Approximate values from a learned model for known or invented materials (not first-principles results)

Within ML-r²SCAN, MgZn5O6 (P31m) is found to have an ε_∞ of 3.99.
SrSiWO6 (P312) was studied in ML-r²SCAN, where its ε_∞ equals 3.76.
Within ML-r²SCAN, K4Ca4SnGeS4O5 (P1) is found to have an optical dielectric constant calculated with r2SCAN of 3.84.
Sr2MgAsP (Cmc2_1) was studied in ML-HSE, where its ε_∞ equals 7.04.
Within ML-HSE, TaVRuO6 (P4_2/mnm) is found to have an ε_∞ of 7.52.
Within ML-HSE, CaAl2O4 (Fd-3m) is found to have an ε_∞ of 3.02.
Mg3ZnMoHN5 (P2_1/c) was studied in ML-r²SCAN, where its ε_∞ equals 4.96.
Within ML-r2SCAN+U and HSE06, Cu2NiGeO5 (C2/m) is found to have an ε_∞ of 4.03.
Hf2GeO6 (P4_2/mnm) was studied in ML-HSE, where its ε_∞ equals 4.10.
C10H22PPt (P-1) was studied in ML-r2SCAN and r2SCAN+rVV10, where its ε_∞ equals 2.89.
Within ML-HSE, RbTlSiSeS2 (C2/m) is found to have an ε_∞ of 4.59.
Within ML-r²SCAN, Ba3CuNb2O9 (C2/m) is found to have an ε_∞ of 5.22.
Within ML-HSE, Co(OH)Cl (P6_3mc) is found to have an ε_∞ of 3.26.
C16H8O10Sc2 (I4122) was studied in ML-HSE, where its ε_∞ equals 2.89.
RbNbMoO6 (Cm) was studied in ML-r²SCAN, where its optical dielectric constant calculated with r2SCAN equals 4.33.
CrGeAsO6 (P4_2nm) was studied in ML-r2SCAN+U and HSE06, where its ε_∞ equals 4.29.